formula; symmetry; theory; spin-splitting parameter α of the conduction band [eV Å]
HgBeO2; Pmn21; ML-r2SCAN + SOC; 0.1286
K3AlCO3Cl4; Pnma, No. 62; ML-r2SCAN + SOC; 0.0000